Surrogate-model predictions

ML-predicted r2SCAN+rVV10 gives Imma BaAg2(011) on Fm-3m Na2S(110) (remark: this method failed a lab check: work of separation) a work of separation of 0.62 J/m^2. ML-predicted r2SCAN+rVV10 predicts that P4/nmm BiOF(001) on P4/nmm LaOCl(001) has a work of separation of 0.32 J/m^2. ML-predicted r2SCAN+rVV10 gives Sc (0001)/LaB₆ (111) (remark: this method has passed no lab check, and failed one on pairs that react) a work of separation of 2.81 J/m^2. ML-predicted r2SCAN+rVV10 predicts that Fm-3m Au(111) on P21/c Pd7Se2(100) has a work of separation of 2.33 J/m^2. ML-predicted r2SCAN+rVV10 predicts that a Co₂MnGa (100)/Ni₂In₃ (01-11) stack has a work of separation of 3.02 J/m^2. ML-predicted r2SCAN+rVV10 predicts that a PdCu₃ (100)/Mg₄Nb₂O₉ (0001) stack (remark: this method failed a lab check: work of separation) has a work of separation of 0.88 J/m^2. ML-predicted r2SCAN+rVV10 predicts that a K (111)/RbLaS₂ (0001) stack (remark: this method failed a lab check: work of separation) has a work of separation of 0.43 J/m^2. ML-predicted r2SCAN+rVV10 gives a CoSn₂ (100)/TiB₂ (0001) stack a work of separation of 3.25 J/m^2. ML-predicted r2SCAN+rVV10 predicts that Pnma HfSi(110) on Pnma CaTiO3(100) (remark: this method failed a lab check: work of separation) has a work of separation of 1.91 J/m^2. ML-predicted r2SCAN+rVV10 gives a bcc W (110)/Hf₅Al₃N (10-10) stack a work of separation of 5.06 J/m^2. ML-predicted r2SCAN+rVV10 predicts that an Ag₃PSe₄ (010)/BaS₃ (100) stack has a work of separation of 0.62 J/m^2. ML-predicted r2SCAN+rVV10 predicts that a W₅Si₃ (100)/Mo₃Al₂C (100) stack has a work of separation of 3.51 J/m^2.